{"compound": "Li2Ga2TiGeO8", "space_group": "No. 17", "system": "H in an interstitial position (H_i)", "method": "an ML model of the study of a defect (r2SCAN, against HSE06's band edges, with one trapped carrier's self-interaction removed)", "remark": "further charges may be stable", "defect formation energy E_f (E_F at midgap, most favorable chemical potentials) [eV]": 0.23}
{"compound": "Sr2MgBiSb", "space_group": "No. 36", "system": "Se-on-Sb substitution (Se_Sb), in the growth limit that most favours this defect", "method": "ML-r2SCAN+rVV10 with HSE06 band edges", "remark": "further charges may be stable", "defect formation enthalpy with the Fermi energy at midgap [eV]": 0.93}
{"compound": "ZnInAsSe", "space_group": "R3m", "system": "Li on Zn's site", "method": "an ML model of the study of a defect (r2SCAN+rVV10, against HSE06's band edges)", "remark": "further charges may be stable", "defect formation energy E_f (E_F at midgap, most favorable chemical potentials) [eV]": 0.28}
{"compound": "Ba3Co(CN)3", "space_group": "No. 176", "system": "N-site vacancy (V_N), in the growth limit that most favours this defect", "method": "ML-r2SCAN with HSE06 band edges", "remark": "further charges may be stable", "defect formation enthalpy with the Fermi energy at midgap [eV]": 1.41}
{"compound": "Cu7AgGe8P8S8", "space_group": "No. 186", "system": "Mg-on-Cu substitution (Mg_Cu), in the growth limit that most favours this defect", "method": "ML-r2SCAN with HSE06 band edges", "remark": "further charges may be stable", "defect formation enthalpy with the Fermi energy at midgap [eV]": 0.94}
{"compound": "CaZnSe2", "space_group": "No. 122", "system": "Mn-on-Zn substitution (Mn_Zn), in the growth limit that most favours this defect", "method": "ML-r2SCAN+rVV10 with HSE06 band edges", "remark": "further charges may be stable", "defect formation enthalpy with the Fermi energy at midgap [eV]": -0.13}
{"compound": "Sr2Al2O5", "space_group": "No. 46", "system": "Se-on-Al substitution (Se_Al)", "method": "an ML model of the study of a defect (r2SCAN, against HSE06's band edges)", "remark": "further charges may be stable", "defect formation energy E_f (E_F at midgap, most favorable chemical potentials) [eV]": 1.63}
{"compound": "ordered CdTe0.5Se0.5", "space_group": "No. 8", "system": "Te interstitial (Te_i), in the growth limit that most favours this defect", "method": "ML-r2SCAN with HSE06 band edges", "remark": "further charges may be stable", "defect formation enthalpy with the Fermi energy at midgap [eV]": 1.76}